Estimated by a model fitted to DFT

zinc-blende ZnS, complex of a Cl atom occupying a S site and P in place of one S atom
functional: ML-estimated HSE06
binding energy (positive if they attract) (Cl_S(+1) + P_S(+1) → Cl_S–P_S(+2)): -0.24 eV

monoclinic ZrO2, substitutional Ta on the Zr site in the first coordination shell of Ag on the Zr sublattice
functional: ML-predicted HSE06
binding energy (positive if they attract) (between neutral defects): 3.99 eV

quartz (SiO2) in P3221, single Sc atom replacing Si paired with substitutional Cd on the Si site at nearest-neighbour distance
functional: ML-estimated HSE06
binding energy (positive if they attract) (Cd_Si(+1) + Sc_Si(+1) → Cd_Si–Sc_Si(+2)): 1.14 eV

fluorite CaF2, complex of a Ti atom occupying a Ca site and an extra, interstitial Mn atom
functional: estimated HSE06
binding energy (positive if they attract) (Ti_Ca(+2) + Mn_i(+2) → Ti_Ca–Mn_i(+4)): -0.91 eV

α-Al2O3, nearest-neighbour configuration of the N_O substitutional defect and one S atom in place of a host O atom
functional: ML-estimated HSE06
binding energy for N_O(+1) + S_O(+2) → N_O–S_O(+3): 1.75 eV

diamond, single O interstitial next to Fe on the C sublattice
functional: surrogate HSE06
complex binding energy for total charge -1: 2.27 eV

bixbyite In2O3, substitutional S on the O sublattice paired with a H atom at an interstitial site
functional: estimated HSE06
charge-neutral pair binding energy: 0.15 eV

diamond-cubic Ge, missing germanium atom beside lutetium substituting for germanium
functional: surrogate HSE06
E_B (neutral): 2.23 eV

MgO in Fm-3m, F_O substitution paired with a vacant Mg site
functional: surrogate HSE06
energy released by the reaction F_O(+1) + v_Mg(-2) → F_O–v_Mg(-1): 1.36 eV

2H-MoS2, F_S-Na_Mo pair
functional: estimated HSE06
binding energy (positive if they attract) (between neutral defects): 2.71 eV

ZB GaAs, Cr_i interstitial beside substitutional As on the Ga sublattice
functional: ML-predicted HSE06
complex binding energy for total charge +2: 0.32 eV

InGaZnO4 in P2/m, Li occupying one Zn site and the Y_In substitutional defect side by side, an ordered alloy
functional: ML-HSE06
binding energy (positive if they attract) (Li_Zn(0) + Y_In(0) → Li_Zn–Y_In(0)): 0.06 eV

ceria (CeO2) in Fm-3m, nearest-neighbour configuration of one Sc atom in place of a host Ce atom and the W_Ce substitutional defect
functional: surrogate HSE06
binding energy for Sc_Ce(-1) + W_Ce(+2) → Sc_Ce–W_Ce(+1): 0.62 eV

wurtzite GaN, Y on Ga's site next to Zn on Ga's site
functional: estimated HSE06
binding energy for Y_Ga(0) + Zn_Ga(-1) → Y_Ga–Zn_Ga(-1): 0.05 eV

cuprite (Cu2O), Fe_Cu substitution beside chlorine on the oxygen site
functional: surrogate HSE06
binding energy (positive if they attract) (Cl_O(+1) + Fe_Cu(+1) → Cl_O–Fe_Cu(+2)): -0.6 eV

bixbyite Y2O3, Al_Y-P_O complex
functional: estimated HSE06
binding energy (positive if they attract) (Al_Y(0) + P_O(0) → Al_Y–P_O(0)): 1.26 eV

CuAu-I ordered InGaAs2, one B atom in place of a host Ga atom next to Sb on the Ga sublattice, an ordered alloy
functional: ML-estimated HSE06
neutral complex dissociation energy: 0 eV

sphalerite-type CdTe, first-neighbour pair formed by the Br_Te substitutional defect and the Br_Te substitutional defect
functional: ML-HSE06
energy gain upon Br_Te(+1) + Br_Te(+1) + 2 e⁻ → Br_Te–Br_Te(0): -0.04 eV

β-Si3N4, complex of Ga substituting for Si and a Be atom at an interstitial site
functional: ML-predicted HSE06
binding energy (positive if they attract) (between neutral defects): 3.37 eV

tetragonal SrTiO3 in I4/mcm, complex of an iron atom at an interstitial site and an extra, interstitial potassium atom
functional: estimated HSE06
binding energy (positive if they attract) (Fe_i(+2) + K_i(+1) → Fe_i–K_i(+3)): 0 eV

h-BN in P63/mmc, Al on B's site next to interstitial vanadium (V, which isn't a vacancy)
functional: surrogate HSE06
binding energy for EF at the VBM (energy released on pairing): 0.51 eV

zinc-blende GaP, C on Ga's site next to Sb on Ga's site
functional: ML-predicted HSE06
binding energy of the pair in charge state +3: -0.49 eV

HfSiO4 in I41/amd, complex of Al at a Si site and a Si interstitial
functional: surrogate HSE06
binding energy at E_F = the valence band's top: 1.68 eV

m-HfO2, substitutional Nb on the Hf site paired with one F atom in an interstitial position at nearest-neighbour distance
functional: ML-HSE06
complex binding energy for total charge 0: 0.35 eV

zinc-blende BAs, Nb_B-V_As complex
functional: estimated HSE06
neutral binding energy: 3.1 eV

anatase (TiO2), Ge on Ti's site next to O on Ti's site
functional: ML-predicted HSE06
binding energy associated with Ge_Ti(0) + O_Ti(0) → Ge_Ti–O_Ti(0): 0.26 eV

wurtzite ZnO, C at a site normally held by O paired with an empty Zn lattice site at nearest-neighbour distance
functional: ML-estimated HSE06
fixed-charge binding energy for C_O(0) + v_Zn(0) → C_O–v_Zn(0): 3.59 eV

alpha-quartz GeO2 in P3121, Al_Ge-Co_i pair
functional: ML-predicted HSE06
binding energy at E_F = mid-gap: 1.58 eV

cubic ZnSe, substitutional Nb on the Zn sublattice paired with a Cl_i interstitial
functional: ML-estimated HSE06
binding energy evaluated at the valence band's top: -0.04 eV

cassiterite (SnO2), nearest-neighbour configuration of Nb occupying one Sn site and Na substituting for Sn
functional: ML-predicted HSE06
binding energy for Na_Sn(-3) + Nb_Sn(+1) → Na_Sn–Nb_Sn(-2): 1.89 eV

SiGe, ordered as zinc blende (the real alloy is random), 1NN complex of Fe occupying one Si site with a single O atom replacing Si
functional: ML-HSE06
binding energy, neutral complex from neutral partners: 0.46 eV

bulk 2H-WSe2, Na interstitial immediately neighbouring substitutional Li on the W site
functional: ML-predicted HSE06
complex binding energy with E_F at the valence band's top: 0.46 eV